Formula, Symmetry, Functional, Remark, Result
non-crystalline Nb30.3Si3O36.7N30, -, ML-r2SCAN with HSE06's shift, a learned potential made the glass; this method failed a lab check, refractive index at 633 nm 2.58
Ag9Ca3In7, "R3m, rhombohedral", ML-r2SCAN meta-GGA, -, elastic constant (C11) 91 GPa